Estimates for ideal, clean interfaces

surrogate r²SCAN+rVV10 predicts that YPt2(111) [Fd-3m] deposited on Li2O(111) [Fm-3m] (remark: this method failed a lab check: work of separation) has a separation work of 1.75 J/m^2.
surrogate r²SCAN+rVV10 predicts that SrMg(100) [Pm-3m] deposited on V3B4(110) [Immm] has a separation work of 2.46 J/m^2.
surrogate r²SCAN+rVV10 gives TiRu(110) [Pm-3m] deposited on Rb2TeCl6(110) [Fm-3m] (remark: this method failed a lab check: work of separation) a separation work of 2.11 J/m^2.
surrogate r²SCAN+rVV10 gives Pt(100) [Fm-3m] deposited on CaCl2(010) [Pnnm] (remark: this method failed a lab check: work of separation) a separation work of 0.81 J/m^2.
surrogate r²SCAN+rVV10 gives V3B4(110) [Immm] deposited on Ta(110) [Im-3m] a separation work of 4.89 J/m^2.
surrogate r²SCAN+rVV10 predicts that Pm-3m Cu3Au(111) on R-3c LaAlO3(0001) (remark: this method failed a lab check: work of separation) has a separation work of 0.95 J/m^2.
surrogate r²SCAN+rVV10 predicts that Nb(110) [Im-3m] deposited on ZnSiN2(120) [Pna2_1] (remark: this method failed a lab check: work of separation) has a separation work of 3.08 J/m^2.
surrogate r²SCAN+rVV10 predicts that NbP(001) [I4_1md] deposited on Ca3Ti2O7(100) [Cmc2_1] (remark: this method failed a lab check: work of separation) has a separation work of 1.54 J/m^2.
surrogate r²SCAN+rVV10 gives P4/mmm TiAlN2(001) [rock salt (100)] on I4/mcm CoSn2(101) a separation work of 1.61 J/m^2.
surrogate r²SCAN+rVV10 predicts that Fm-3m Ag(111) on P4/nmm CaHCl(001) (remark: this method failed a lab check: work of separation) has a separation work of 0.37 J/m^2.
surrogate r²SCAN+rVV10 predicts that I41/amd MoB(001) on P42/mcm AgTaF6(001) (remark: this method failed a lab check: work of separation) has a separation work of 0.98 J/m^2.
surrogate r²SCAN+rVV10 gives Fm-3m RbI(110) on Pmc21 AlGaN2(010) [wurtzite (10-10)] a separation work of 0.53 J/m^2.
surrogate r²SCAN+rVV10 predicts that Pm-3m VRh3(100) on Fd-3m HfW2(100) has a separation work of 5.55 J/m^2.
surrogate r²SCAN+rVV10 predicts that Al(100) [Fm-3m] deposited on ZrN(100) [Fm-3m] has a separation work of 1.7 J/m^2.
surrogate r²SCAN+rVV10 gives NiSb2(101) [Pnnm] deposited on ScAl3(100) [Pm-3m] a separation work of 1.81 J/m^2.
surrogate r²SCAN+rVV10 predicts that CsAgO(110) [I4/m] deposited on MoTe2(0001) [P6_3/mmc] has a separation work of 0.33 J/m^2.